# Predictions of a model fitted to DFT for possibly hypothetical materials

| Compound | Space group | Case | Method | Remark | Result |
|---|---|---|---|---|---|
| C14H9LaN2O10 | P-1 | - | ML-r2SCAN+rVV10 | - | predicted band gap 2.76 eV |
| GaGeTe (0001) contacted by TaN (10-11) (P-6m2) | - | - | ML-r2SCAN+rVV10 with HSE06 band edges | this method failed a lab check | electron barrier 0.45 eV |
| Ti5V15Ga12B4S12 | P63/mmc | - | ML-DFT (r2SCAN) | - | energy of formation -0.89 eV per atom |
| NaDyF4 | P3 | - | ML-DFT (r2SCAN) | - | bulk modulus 91 GPa |
| Tc3Ni gate electrode on a-ZrO2 | - | - | ML-DFT (r2SCAN) | a learned potential made the glass; this method failed a lab check | effective work function 4.30 eV |
| AgInZrSe3 (silver indium zirconium selenide) | Cmcm, no. 63 | vacant In site | ML-r2SCAN with HSE06 band edges | further charges may be stable | transition level above valence band (0/-1) 0.00 eV |
| orthorhombic chromium monoboride | - | (111)-oriented surface | ML-DFT (r2SCAN) | - | adsorption energy of O by r2SCAN -1.12 eV |
| AlYLaOxNy glass (Al:Y:La = 65:25:10, O:N = 82:18) | - | - | ML-r2SCAN+rVV10 | a learned potential made the glass | Young's modulus 127 GPa |